# Values estimated by a neural network for known or invented materials (not simulated directly)

ML-DFT-PBEsol predicts that Sr5La35Co8Sn16 [Pbam] has a phonon-limited resistivity at 300 K of 247 μΩ cm.